ScAuSn (F4̄3m, cubic), Au–Sn exchange defect, charge: 0
functional: ML-r²SCAN
ΔE for site exchange of a nearby atom pair: 3.07 eV